# Properties predicted by machine learning for possibly hypothetical materials (not calculations)

When SrHoFe2Si2 (space group P3m1) is calculated with ML-DFT-r2SCAN, the energy of formation is -0.40 eV per atom.